According to ML-r2SCAN+rVV10, C12H15N2O4Re (space group P-1) has a valence-band hole effective mass of 16.7 mₑ.